formula, symmetry, system, functional, remark, result
amorphous TaTeSe (atomic ratio Ta:Te:Se = 14:71:15), -, -, ML-r2SCAN+rVV10, a learned potential made the glass, Young's modulus 21.6 GPa
amorphous SiO2/HfO2 with an oxide layer of 50% La and 50% Pm, -, -, ML-r2SCAN, a learned potential made the glass; this method failed a lab check; the HfO2 is largely crystalline, shift in threshold voltage -0.608 V
strontium magnesium tungstate (Sr2MgWO6), Fm-3m, F substituting for O, ML-r2SCAN with HSE06 band edges, further charges may be stable, donor level (+/0) above E_v 3.64 eV
In2Al2O7, C2/m, -, ML-r2SCAN, -, G-modulus 55 GPa